BaIn₆Ag₂ [P2/m]
functional: ML-r2SCAN+rVV10
D(EF) with spin-orbit interaction: 0.392 per eV per atom

NbPt₉Sn₂ [P4/mmm]
functional: ML-DFT (r2SCAN)
D(EF) with spin-orbit interaction: 0.387 per eV per atom

La₅Au₂Rh [I4/mcm]
functional: ML-DFT (r2SCAN)
D(EF) with spin-orbit interaction: 0.97 per eV per atom

Hf₄Sc₂Mn₂₇NiPt₂ [P3m1]
functional: ML-DFT (r2SCAN)
D(EF) with spin-orbit interaction: 0.68 per eV per atom

AuSn₅As₄ [I4/mmm]
functional: ML-DFT (r2SCAN)
D(EF) with spin-orbit interaction: 0.372 per eV per atom

Co2Ni4PtSn3 [P-4m2]
functional: ML-DFT (r2SCAN)
D(EF) with spin-orbit interaction: 0.573 per eV per atom

HfNbRh4 [I4/mcm]
functional: ML-DFT (r2SCAN)
D(EF) with spin-orbit interaction: 0.572 per eV per atom

La₈Ga₄Ag₅Bi₂ [C2/m]
functional: ML-DFT (r2SCAN)
D(EF) with spin-orbit interaction: 0.603 per eV per atom

PtCu₅La₆ [Cmmm]
functional: ML-DFT (r2SCAN)
D(EF) with spin-orbit interaction: 0.76 per eV per atom

La₂PdAuBi₂ [P6̄m2]
functional: ML-r2SCAN+rVV10
D(EF) with spin-orbit interaction: 0.196 per eV per atom

Sr₃AuSi₃ [C2/m]
functional: ML-DFT (r2SCAN)
D(EF) with spin-orbit interaction: 0.298 per eV per atom

YAgTe₃Pd₂O₃ [P1̄]
functional: ML-r2SCAN+rVV10
D(EF) with spin-orbit interaction: 0.231 per eV per atom

La₄CoSnBi [Cmcm]
functional: ML-DFT (r2SCAN)
D(EF) with spin-orbit interaction: 0.492 per eV per atom

YHfZn₄ [Pmmm]
functional: ML-DFT (r2SCAN)
D(EF) with spin-orbit interaction: 0.65 per eV per atom

Y₂Pt₄CuBe₃ [P4̄m2]
functional: ML-DFT (r2SCAN)
D(EF) with spin-orbit interaction: 0.367 per eV per atom

AgMnIn₂Se₄ [Fmm2]
functional: ML-r2SCAN+rVV10
D(EF) with spin-orbit interaction: 0.201 per eV per atom